Machine-learning estimates for known or invented materials:

## amorphous As72Ta28 oxide
ML-r²SCAN results
remark: a learned potential made the glass
predicted bandgap with tail states: 3.41 eV

## amorphous As17Sb13Te57Se13
ML-HSE06 results
remark: a learned potential made the glass
predicted E_gap (excl. tail states): 1.29 eV

## amorphous Ga15Si8Te60Sb17
ML-HSE06 results
remark: a learned potential made the glass
predicted E_gap (excl. tail states): 1.48 eV

## amorphous 55.3MgO·17Al2O3·18.9SiO2·8.8Ta2O5
ML-r²SCAN results
remark: a learned potential made the glass
predicted bandgap with tail states: 4.10 eV

## amorphous Ge41Sb15Se44
ML-r2SCAN+D3 results
remark: a learned potential made the glass
predicted E_gap (excl. tail states): 1.25 eV

## amorphous Ge16As9Se49S26
ML-HSE06 results
remark: a learned potential made the glass
predicted E_gap (excl. tail states): 2.58 eV

## amorphous As32Sb7Ge6Se47Te8
ML-HSE06 results
remark: a learned potential made the glass
predicted E_gap (excl. tail states): 1.99 eV

## amorphous Te31Na69
ML-r2SCAN+D3 results
remark: a learned potential made the glass
predicted E_gap (excl. tail states): 2.11 eV

## amorphous As10Sb29Te49Se12
ML-HSE06 results
remark: a learned potential made the glass
predicted E_gap (excl. tail states): 1.29 eV

## amorphous Ge27Si6Te67
ML-HSE06 results
remark: a learned potential made the glass
predicted E_gap (excl. tail states): 1.28 eV

## amorphous Al60As34La6 oxide
ML-HSE06 results
remark: a learned potential made the glass
predicted bandgap with tail states: 4.99 eV

## amorphous Ge2Si14S84
ML-HSE06 results
remark: a learned potential made the glass
predicted E_gap (excl. tail states): 3.41 eV

## amorphous 64MgO·23.6SiO2·6.7Y2O3·5.6Sc2O3
ML-r²SCAN results
remark: a learned potential made the glass
predicted bandgap with tail states: 4.07 eV

## amorphous Sr47Si46Ta7 oxynitride with 18% N
ML-r²SCAN results
remark: a learned potential made the glass
predicted bandgap with tail states: 3.36 eV

## amorphous 84.4SiO2·8.7Y2O3·6.9Sc2O3
ML-HSE06 results
remark: a learned potential made the glass
predicted bandgap with tail states: 5.85 eV

## amorphous Ge25As15Se33S27
ML-r2SCAN+D3 results
remark: a learned potential made the glass
predicted E_gap (excl. tail states): 1.83 eV

## amorphous Ge15Si19As25Te23Se18
ML-r2SCAN+D3 results
remark: a learned potential made the glass
predicted E_gap (excl. tail states): 1.33 eV

## amorphous Si0.86Al0.14O1.047N0.589
ML-HSE06 results
remark: a learned potential made the glass
predicted bandgap with tail states: 4.74 eV

## amorphous Ga8Ge18Sb8S66
ML-HSE06 results
remark: a learned potential made the glass
predicted E_gap (excl. tail states): 2.71 eV

## amorphous 42.1Al2O3·21.1Y2O3·12.3Ta2O5·24.6SiO2
ML-r²SCAN results
remark: a learned potential made the glass
predicted bandgap with tail states: 4.16 eV

## amorphous Si0.54La0.42Ti0.04O0.952N0.559
ML-HSE06 results
remark: a learned potential made the glass
predicted bandgap with tail states: 3.83 eV

## amorphous Ge28As17Se55
ML-r2SCAN+D3 results
remark: a learned potential made the glass
predicted E_gap (excl. tail states): 1.57 eV

## amorphous Si0.47Ta0.35Y0.18O1.043N0.695
ML-r²SCAN results
remark: a learned potential made the glass
predicted bandgap with tail states: 2.67 eV

## amorphous Ge24Te76
ML-r2SCAN+D3 results
remark: a learned potential made the glass
predicted E_gap (excl. tail states): 0.92 eV

## amorphous 61.8Ta2O5·20Al2O3·18.2SiO2
ML-r²SCAN results
remark: a learned potential made the glass
predicted bandgap with tail states: 3.68 eV

## amorphous Si47Ta47Sr6 oxide
ML-r²SCAN results
remark: a learned potential made the glass
predicted bandgap with tail states: 3.91 eV

## amorphous Si20Te39S41
ML-HSE06 results
remark: a learned potential made the glass
predicted E_gap (excl. tail states): 1.95 eV

## amorphous Al0.51Si0.49O1.205N0.36
ML-HSE06 results
remark: a learned potential made the glass
predicted bandgap with tail states: 4.55 eV

## amorphous Si13S87
ML-r2SCAN+D3 results
remark: a learned potential made the glass
predicted E_gap (excl. tail states): 2.65 eV

## amorphous Ge7Si24Te45Se24
ML-HSE06 results
remark: a learned potential made the glass
predicted E_gap (excl. tail states): 1.87 eV

## amorphous Ge33Si22Te29S16
ML-r2SCAN+D3 results
remark: a learned potential made the glass
predicted E_gap (excl. tail states): 1.25 eV

## amorphous Si59La27Al14 oxynitride with 12% N
ML-r²SCAN results
remark: a learned potential made the glass
predicted bandgap with tail states: 3.72 eV